## Sc3Si5 on SiGe(110)
ML-r2SCAN with HSE06 band edges results
remark: this method failed a lab check
n-SBH: 0.6 eV

## CaSb2O4 [Pbcm, orthorhombic], Cu-on-Sb substitution
ML-r2SCAN with HSE06 band edges results
remark: further charges may be stable
E(1+/0) - E_VBM: 0.5 eV

## AlPSb (Sb content 6.25%)/InAlAs (In content 62.5%) heterostructure, coherently strained to (001)-oriented InP
ML-HSE06 + SOC results
remark: this method failed a lab check
conduction-band edge of In0.625Al0.375As above that of AlP0.9375Sb0.0625: 0.1 eV

## CdAl4O7 [C2/c, monoclinic], at 300 K
ML-r2SCAN results
κL (isotopically pure): 8 W/(m·K)

## amorphous Y56Nb22Ga15Hf7 oxide
ML-r2SCAN with HSE06's shift results
remark: a learned potential made the glass; this method failed a lab check
predicted optical band gap (Tauc): 4.6 eV

## amorphous Si54Sb33Ti13 oxide
an ML model of a learned potential results
density: 3.1 g cm⁻³

## MnGa3O6 [C2/c, monoclinic]
ML-r2SCAN+U results
remark: without LO-TO splitting
highest Γ-point phonon frequency: 770 cm-1

## K2RaMg2CuH9 [P-1, triclinic]
ML-r2SCAN results
effective mass (holes): 1.9 m₀